Machine-learning estimates, not calculations

Calculations on the Na_i defect immediately neighbouring a single Sr atom replacing La in hexagonal La2O3 with ML-predicted HSE06 yield a binding energy (positive if they attract) (Sr_La(-1) + Na_i(+1) → Sr_La–Na_i(0)) of 0.28 eV.
Calculations on the La-on-Zr substitution with one P atom in place of a host O atom as its nearest neighbour in baddeleyite (ZrO2) with ML-HSE06 yield a binding energy (positive if they attract) (La_Zr(-1) + P_O(+1) → La_Zr–P_O(0)) of 0.73 eV.